CaAgBiSe3 (space group Cmcm), at 300 K by ML-r²SCAN+rVV10 => lattice thermal diffusivity 0.51 mm²/s